These calculated values have been blurred a little, so none is exact

approximate HSE06 hybrid DFT gives an In–Fe defect pair (In_Ga–Fe_Ga) in monoclinic Ga2O3 an E_c − ε(0/-) of 0.2 eV.